Rough figures, taken from calculations and perturbed at random

{"compound": "zircon-type HfSiO₄", "system": "vacancy–Ti complex (V(Si)–Ti(Hf))", "method": "approximate HSE06 hybrid DFT", "remark": "the host may rearrange around Ti_Hf–v_Si(+1); a lower state of Ti_Hf–v_Si(+1) may be missing; Ti_Hf–v_Si can rearrange into a lower defect", "trap level Et − Ev (1+/1−) [eV]": 2.13}
{"compound": "alpha-Al2O3", "space_group": "R-3c", "system": "N on O's site next to a vacancy of Al", "method": "approximate HSE06 hybrid DFT", "remark": "N_O–v_Al can rearrange into a lower defect", "trap level Et − Ev (1−/3−) [eV]": 3.05}
{"compound": "wurtzite ZnO", "space_group": "P63mc", "system": "S on O's site next to a vacancy of Zn", "method": "approximate HSE06 hybrid DFT", "remark": "S_O–v_Zn can rearrange into a lower defect", "trap level Et − Ev (0/2−) [eV]": 1.86}
{"compound": "polar orthorhombic HfO₂", "space_group": "Pca2₁", "system": "In incorporated on the Hf sublattice (In(Hf))", "method": "approximate HSE06 hybrid DFT", "remark": "some electrons of In_Hf(-3) may be the host's own; the host may rearrange around In_Hf(-3)", "trap level Et − Ev (1−/3−) [eV]": 5.33}